Y2SnTe4 in C2/m / ML-r²SCAN+rVV10 / bulk modulus: 33.8 GPa
Ba1 Ca1 O6 Pd1 Ti1 in F-43m / ML-DFT-r2SCAN / bulk modulus: 182 GPa